# Machine-learning estimates for possibly hypothetical materials (not first-principles results)

Formula & Space group & Case & Method & Remark & Result \\
\hline
rhombohedral CdMgSeO & R3m, No. 160 & - & ML-r2SCAN & - & bulk modulus B0 72 GPa \\
amorphous Co66Y15Ga5P14 & - & - & ML-r2SCAN & a learned potential made the glass & formation energy relative to the pure elements -0.3 eV/atom \\
Cs4ZrFe5W2O15 & Cm & - & ML-r²SCAN+U & - & shear modulus G 26 GPa \\
amorphous Ga3Se97 & - & - & ML-r²SCAN+rVV10 & a learned potential made the glass & modulus of elasticity 12 GPa \\
delafossite PtCoO2(01-12)/tetragonal TaTe4(100), fit 2 & - & - & ML-r²SCAN+rVV10 & this method failed a lab check & work per unit area to separate the interface into two free surfaces 0.7 J m-2 \\
triclinic Li2SbSe3 & P-1, No. 2 & (001) facet & ML-r2SCAN & - & ionisation energy 5.6 eV \\
trigonal Mn3La3N4 & P-3m1, No. 164 & (0001) facet & ML-RPBE & - & H adsorption energy (RPBE) -0.8 eV \\
Y5Ge3/O-terminated diamond(110) & - & - & ML-r²SCAN with HSE06 band edges & this method failed a lab check & n-type Schottky barrier 3.4 eV \\
orthorhombic PtPd2Se4 & Imma, No. 74 & - & ML-r2SCAN & - & Drude plasma frequency 2.5 eV \\
PdTe2/single-layer MoSSe (Se side down) contact & - & - & ML-r²SCAN+rVV10 & - & unrelaxed work of separation W_sep 0.3 J m-2 \\
a-SiO2/a-HfO2 (oxide layer: 50% In + 50% Mg) & - & - & ML-r2SCAN & a learned potential made the glass; this method failed a lab check; the HfO2 is largely crystalline & Vth change -0.27 V \\
orthorhombic CoMoP & Pnma, No. 62 & (210) facet & ML-RPBE & - & H adsorption energy (RPBE) -0.7 eV \\
In0.125Ga0.875As0.6875P0.3125/Zn0.125Cd0.5Mg0.375S0.9375Se0.0625 heterojunction (substrate: InP(001)) & - & - & ML-HSE06 + SOC & this method failed a lab check & valence band offset of In0.125Ga0.875As0.6875P0.3125 with respect to Zn0.125Cd0.5Mg0.375S0.9375Se0.0625 1.6 eV \\
rhombohedral Mg2BN2Br & R-3m, No. 166 & nitrogen self-interstitial (N_i) & ML-r²SCAN with HSE06 band edges & further charges may be stable & transition level ε(+/0) measured from the VBM 1.0 eV \\
hexagonal Bi4Cr9Tl2Se6 & P-62m, No. 189 & - & ML-r2SCAN & - & predicted E_gap 0.0 eV \\
Fm-3m BaTe(100) on R-3m RbLuSe2(11-20) & - & - & ML-r²SCAN+rVV10 & this method failed a lab check & work per unit area to separate the interface into two free surfaces 0.5 J m-2 \\
tetragonal Sr2Cs2SbP & P4mm, No. 99 & vacant phosphorus site (Va_P), in the growth regime where the defect forms most readily & ML-r²SCAN+rVV10 with HSE06 band edges & further charges may be stable & defect formation energy at mid-gap 0.7 eV \\
P63/mmc Sr(10-10) on P63mc CdSe(10-10) & - & - & ML-r²SCAN+rVV10 & this method failed a lab check & work per unit area to separate the interface into two free surfaces 1.6 J m-2 \\
MoMnRh2 & I4/mmm & - & ML-r2SCAN & - & Drude plasma frequency 4.7 eV \\
amorphous Ti46Zr36Hf18 oxide & - & - & ML-r²SCAN+rVV10 & a learned potential made the glass & formation energy relative to the pure elements -3.5 eV/atom \\
CaAl3Cu18PAu11 & P-1 & - & ML-r2SCAN & - & formation enthalpy -0.2 eV/atom \\
hexagonal BiTaMg4Sb4O15 & P63/mmc, No. 194 & - & ML-PBEsol & - & shear modulus G 48 GPa \\
MgPt2Si2 & I4/mmm & (213) surface & ML-PBEsol & - & workfunction 4.5 eV \\
Ti6O9(GaO3)N & P-6 & - & ML-r2SCAN & - & r2SCAN electronic dielectric constant 6.2 \\
monoclinic Mg9Cu2 & P21/c, No. 14 & - & ML-r²SCAN, from the Fermi surface & - & average plasma frequency 5.1 eV \\
amorphous Ti51Mo6N43 & - & - & ML-r2SCAN & a learned potential made the glass & density 5.2 g/cm3 \\
trigonal Ag2Sc3Hf3N5 & P-3m1, No. 164 & (0001) facet & ML-LDA & - & workfunction 4.1 eV \\
hexagonal Re(0001) on cubic perovskite RbCaF3(100) & - & - & ML-r²SCAN+rVV10 with HSE06 band edges & this method failed a lab check & n-type Schottky barrier 3.1 eV \\
trigonal Bi2O2S & P-3m1, No. 164 & - & ML-r2SCAN & - & formation enthalpy -1.0 eV/atom \\
Zr2Rh on AlSb(110) & - & - & ML-r2SCAN & - & specific interfacial energy 0.1 J m-2 \\
amorphous Ga7Ge56Se37 & - & - & ML-r²SCAN+rVV10 & a learned potential made the glass & density 4.9 g/cm3 \\
orthorhombic Sr4GeTe2 & Pnma, No. 62 & - & ML-r²SCAN+rVV10 & - & predicted E_gap 0.6 eV \\